Estimates, from a fitted model

Update: GaN0.91Sb0.09 ML-estimated band gap energy is 1.6 eV.
ML-estimated forbidden gap (Yb0.25Fe0.75SeO3F): 2.61 electron volts
Inset: Ba0.2Sr0.8Ag2GeS4 (I-42m, no. 121); ML-estimated bandgap = 1.75 eV.
The ML-estimated E_g of CaSr5BaGeSe8 is on the order of 2.35 electronvolts.
Thanks — so Cr5RbSe8 has an ML-estimated band gap energy of 0.78 eV, right?
What's the ML-estimated band gap energy of Ga2SnPbSe6? It's 1.84 eV.
The ML-estimated bandgap shown by SnTlKS4 is 2.1 electron volts.
Summary
Gd1.36Sc0.64S3
ML-estimated band gap: 1.98 electronvolts